| formula | space group | system | method | remark | result |
|---|---|---|---|---|---|
| monoclinic Cs₂Ca₂NpS₆ | C2/m, monoclinic | (11-1) surface plane | ML-r²SCAN | - | surface formation energy 0.28 J/m2 |
| R-3 ZnTiO3(10-14) on P-3m1 La2O3(0001) | - | - | ML-r2SCAN+rVV10 | this method failed a lab check | work of separation per unit area 1.50 J/m2 |
| orthorhombic Ti₃IrN | Imma, orthorhombic | neutral titanium vacancy (V_Ti), Ti-rich | ML-r²SCAN | - | formation energy E_f 3.39 eV |
| Cd(0001)/LaScO₃(100) interface | - | - | ML-r2SCAN+rVV10 with HSE06 band edges | - | Schottky barrier Φn 2.28 eV |
| orthorhombic SrZnOS | Pca2₁, orthorhombic | - | ML-r²SCAN | - | incompressibility 67 GPa |
| monoclinic Cs₃NdSb₂O₆ | Cm, monoclinic | - | ML-r2SCAN and PBEsol+U | - | static εr 10.7 |
| orthorhombic Y₃AlTe₆ | Cmc2₁, orthorhombic | (100) surface plane | ML-r2SCAN+rVV10 | - | ionization potential (IP) 5.20 eV |
| triclinic CaFe₂Ni₃W₄O₁₈ | P1, triclinic | - | ML-r2SCAN+U | - | modulus of rigidity (G) 52 GPa |
| hexagonal Rb₂Se₂ | P-62m, hexagonal | (11-22) surface plane | ML-r2SCAN+rVV10 | - | surface formation energy 0.33 J/m2 |
| LaGaO₃(110) covered by InS(010) | - | - | ML-r2SCAN+rVV10 with HSE06 band edges | - | valence band offset (InS relative to LaGaO₃) 2.05 eV |
| tetragonal WPt₁₂Cu₃ | P4/mmm, tetragonal | - | ML-r²SCAN | - | free-carrier plasma frequency 4.00 eV |
| monoclinic Ba₂RhNbO₆ | P2₁/c, monoclinic | (110) surface plane | ML-r²SCAN | - | surface formation energy 1.36 J/m2 |